# Approximate values from a learned model for materials that may not exist (not calculations)

When Al on Be's site in HgBe2Se3 (Cc) is calculated with ML-r2SCAN+rVV10 with HSE06 band edges (remark: further charges may be stable), the (+1/0) charge transition level above the VBM is 2.4 eV.
We ran ML-DD-RSH-CAM on Cr vacancy in CrSe3 (P21/c) (remark: further charges may be stable) and found that its (+1/0) charge transition level above the VBM is 0.3 eV.
When silicon-site antimony in LiNbO3-type MgSiO3 is calculated with ML-HSE06 (remark: further charges may be stable), the (+1/0) charge transition level above the VBM is 5.3 eV.
We ran ML-HSE06 on selenium-site iodine in PtGeSe (Pca21) (remark: further charges may be stable) and found that its (+1/0) charge transition level above the VBM is 0.8 eV.